Machine-learning estimates, not calculations

ML-r²SCAN+rVV10 gives TmAu(111) on top of MoSe2(0001) (remark: this method failed a lab check: work of separation) a work of separation of 1.3 J/m².
ML-r²SCAN+rVV10 predicts that HfB2(11-20) on top of LuPd(100) has a work of separation of 4.1 J/m².
ML-r²SCAN+rVV10 gives Ag2BaGeS4(001) on top of MgO(100) a work of separation of 0.4 J/m².
ML-r²SCAN+rVV10 gives Immm CsS(010) on Fm-3m CeO2(111) a work of separation of 0.4 J/m².